{"compound": "interface of β-Al0.5Ga1.5O3 with β-In0.5Ga1.5O3 (substrate: β-In0.25Ga1.75O3(010))", "method": "an ML model of a dielectric-dependent hybrid + SOC", "remark": "this method failed a lab check", "conduction-band edge of the second layer above that of the first layer [eV]": -0.84}